# Predictions of a model fitted to DFT (not simulated directly)

crystal & theory & remark & equilibrium contact angle [degrees] \\
\hline
Ta(110) on CaWO4(001) (scheelite structure) & ML-r2SCAN+rVV10 & this method failed a lab check & 109 \\
Cu (111)/Y$_2$SiO$_5$ (001) & ML-r2SCAN+rVV10 & this method failed a lab check & 121 \\
TiAl(101) on Ca-ended CaTiO3(010) (orthorhombic perovskite structure) & ML-r2SCAN+rVV10 & this method failed a lab check & 109 \\
Li (110)/NiSi (111) & ML-r2SCAN+rVV10 & this method failed a lab check & 0 \\
W (110)/WSi$_2$ (001) & ML-r2SCAN+rVV10 & this method failed a lab check & 75 \\
Mg (0001)/Pt$_2$Si (101) & ML-r2SCAN+rVV10 & this method failed a lab check & 0 \\
TiAl (101)/CaWO$_4$ (001) & ML-r2SCAN+rVV10 & this method failed a lab check & 110 \\
Zn (0001)/BaO (110) & ML-r2SCAN+rVV10 & this method failed a lab check & 13 \\
Cu3Au(111) on Y2SiO5(−111) (X2 oxyorthosilicate structure) & ML-r2SCAN+rVV10 & this method failed a lab check & 114 \\
Al (001)/Sr-terminated SrZrO$_3$ (101) & ML-r2SCAN+rVV10 & this method failed a lab check & 93 \\
Zn (0001)/NaTaO$_3$ (010) & ML-r2SCAN+rVV10 & this method failed a lab check & 99 \\
Pb (001)/B$_2$O$_3$ (01$\bar{1}$1) & ML-r2SCAN+rVV10 & this method failed a lab check & 123 \\
CuZn (110)/GaN (11$\bar{2}$0) & ML-r2SCAN+rVV10 & this method failed a lab check & 90 \\
Au (111)/ZnWO$_4$ (010) & ML-r2SCAN+rVV10 & this method failed a lab check & 121 \\
Os(0001) on Hf-ended HfB2(0001) (aluminium diboride structure) & ML-r2SCAN+rVV10 & this method failed a lab check & 51 \\
Sn (100)/LiCl (001) & ML-r2SCAN+rVV10 & this method failed a lab check & 124 \\
Sb (0001)/CoSi$_2$ (111) & ML-r2SCAN+rVV10 & this method failed a lab check & 1 \\
La (111)/NaCl (110) & ML-r2SCAN+rVV10 & this method failed a lab check & 107 \\
Pt$_3$Sn (111)/TiO2-terminated BaTiO$_3$ (001) & ML-r2SCAN+rVV10 & this method failed a lab check & 107 \\
Cd (0001)/TaC (001) & ML-r2SCAN+rVV10 & this method failed a lab check & 0 \\
Pt (001)/PbF$_2$ (111) & ML-r2SCAN+rVV10 & this method failed a lab check & 131 \\
Os (0001)/MgAl$_2$O$_4$ (001) & ML-r2SCAN+rVV10 & this method failed a lab check & 138 \\
Pt (111)/N-terminated Ta$_2$N (11$\bar{2}$1) & ML-r2SCAN+rVV10 & this method failed a lab check & 52 \\
Ca(111) on GeO2(100) (rutile structure) & ML-r2SCAN+rVV10 & this method failed a lab check & 0 \\
Sr(111) on N-ended Ta2N(0001) (ε-Fe2N structure) & ML-r2SCAN+rVV10 & this method failed a lab check & 1 \\
Sn (100)/Sr-terminated SrHfO$_3$ (101) & ML-r2SCAN+rVV10 & this method failed a lab check & 77 \\
Ru (0001)/Mo$_2$C (110) & ML-r2SCAN+rVV10 & this method failed a lab check & 65 \\
In (101)/corundum-type Al$_2$O$_3$ (0001) & ML-r2SCAN+rVV10 & this method failed a lab check & 63 \\
Au (001)/Al-terminated Ti$_2$AlC (0001) & ML-r2SCAN+rVV10 & this method failed a lab check & 0 \\
AgMg (110)/NaCl (110) & ML-r2SCAN+rVV10 & this method failed a lab check & 126 \\
Mo (110)/BaF$_2$ (111) & ML-r2SCAN+rVV10 & this method failed a lab check & 144 \\
Pb (001)/HfSi (111) & ML-r2SCAN+rVV10 & this method failed a lab check & 0 \\